monoclinic Ra₂SiTe₂Se₂ [#11] by ML-r2SCAN+rVV10 → F_vib(600 K) -230 meV atom⁻¹
triclinic Fe₃RbCs₂O₆ [#2] by ML-HSE06 → optical birefringence 0.104
monoclinic Al₂NbSiAs₄ [#5] by ML-r2SCAN → C44 48.1 GPa
hexagonal Pd₉Ni₃Hf₄ [#187] by ML-r2SCAN → magnetization M 0.000 μ_B/atom